Estimates from a network trained on simulations for possibly hypothetical materials.

Calculations on CaZnTi₂O₆ [C2/c, monoclinic] with ML-r2SCAN + spin-orbit coupling yield a r2SCAN-calculated gap including spin-orbit effects of 3.87 eV.

Calculations on BaZn2Ge2 [I4/mmm] with ML-DFT (r2SCAN) yield a phonon free energy at 200 K of -9.2 meV atom⁻¹.